Estimates for ideal, clean interfaces

| Compound | Method | Remark | W_sep [J/m²] |
|---|---|---|---|
| P63/mmc C(0001) on I4/mmm La2O2Te(103) | ML-estimated r2SCAN+rVV10 | this method failed a lab check: work of separation | 0.32 |
| BaMgF4(010) [Cmc21]/KAuO2(010) [Pmmm] interface | ML-estimated r2SCAN+rVV10 | - | 0.34 |
| Fm-3m TaC(100) on Pm-3m AuZn(100) | ML-estimated r2SCAN+rVV10 | - | 2.8 |
| CuGaSe2(101) [I-42d]/BaTiO3(110) [P4mm] interface | ML-estimated r2SCAN+rVV10 | - | 0.59 |